compound & functional & remark & barrier height for electrons going from β-Al0.25In0.25Ga1.5O3 to β-Al2O3 [eV] \\
\hline
β-Al0.25In0.25Ga1.5O3/β-Al2O3 heterojunction on a (001) β-Al0.75Ga1.25O3 substrate & an ML model of a dielectric-dependent hybrid+SOC & this method failed a lab check & 1.93 \\